Machine-learning estimates, not calculations

| formula | system | functional | result |
|---|---|---|---|
| 3C-SiC | +3 state of P atom at an interstitial site | ML-estimated HSE06 | migration barrier 2.5 eV |
| θ-Al2O3 | Ni_Al + V_Al complex [-4] | ML-r2SCAN | rate-limiting migration barrier 2.28 eV |
| C54 TiSi2 | Mo on Si moving with a neighbouring V_Si | ML-r2SCAN | activation energy for migration 1.92 eV |
| anatase TiO2 | interstitial Mo atoms carrying total charge +6 | surrogate HSE06 | migration barrier 2.29 eV |